Compound, Symmetry, Theory, Result
Co2 Ge3, "P63/mmc, no. 194", ML-r²SCAN, estimated band gap 0.00 eV
TaRuAs, F-43m, ML-r²SCAN, compression modulus 207 GPa
Sc3 Zn3 Zr2, "Immm, no. 71", ML-r²SCAN, plasma frequency 3.00 eV
Se4 Sn1 Ta2(0001) surface, "R-3m, no. 166", ML-r2SCAN+rVV10, work function 5.22 eV